Estimates for ideal, clean interfaces

film of CuGaSe<sub>2</sub>(110) (I-42d) on K<sub>2</sub>O(110) (Fm-3m) / estimated r²SCAN+rVV10 / ideal work of separation (W<sub>sep</sub>) 1.33 J m-2
film of DyH<sub>2</sub>(111) (Fm-3m) on TaNi<sub>3</sub>(001) (Pmmn) / estimated r²SCAN+rVV10 / ideal work of separation (W<sub>sep</sub>) 2.8 J m-2
film of Nb<sub>5</sub>Se<sub>4</sub>(110) (I4/m) on PdTe<sub>2</sub>(0001) (P-3m1) / estimated r²SCAN+rVV10 / ideal work of separation (W<sub>sep</sub>) 0.73 J m-2
film of Nb<sub>5</sub>B<sub>6</sub>(010) (Cmmm) on Ru(0001) (P6<sub>3</sub>/mmc) / estimated r²SCAN+rVV10 / ideal work of separation (W<sub>sep</sub>) 5.09 J m-2